Surrogate-model predictions for possibly hypothetical materials (not calculations):

compound  symmetry  theory  remark  result
film of LaZn on GaN(0001)  -  ML-r2SCAN with HSE06 band edges  this method failed a lab check  electron Schottky barrier 0.67 eV
BN(110) (zinc blende structure) covered by Bi(0001)  -  ML-r2SCAN+rVV10 with HSE06 band edges  -  electron Schottky barrier 2.21 eV
Cu3Mo2O9  Pnma  ML-r2SCAN+U+rVV10  -  effective hole mass 13.9 mₑ
GaAs/GaAs0.1875P0.8125 heterostructure, strained to Si0.25Ge0.75 (001)  -  ML-HSE06 + SOC  this method failed a lab check  band offset CBM(GaAs0.1875P0.8125) − CBM(GaAs) 0.08 eV